interface between Zr$_{2}$Cu and β-Ga$_{2}$O$_{3}$(-201)
functional: ML-r2SCAN
interfacial energy per unit area (γ$_{int}$): -4.35 J/m2

ordered Sn$_{0.75}$Ge$_{0.25}$O$_{2}$ in I-42m, #121, V$_\text{O}$, Δμ at the growth limit of lowest defect ΔH$_{f}$
functional: ML-r2SCAN with HSE06 band edges
remark: further charges may be stable
formation energy (E$_{F}$ = E$_{g}$/2): -0.95 eV